Values estimated by a neural network for known or invented materials (not first-principles results)

Compound & Method & Electron barrier height [eV] \\
\hline
CuZn(110) on Bi2O3(010) (bismite structure) & ML-r²SCAN+rVV10 with HSE06 band edges & 1.3 \\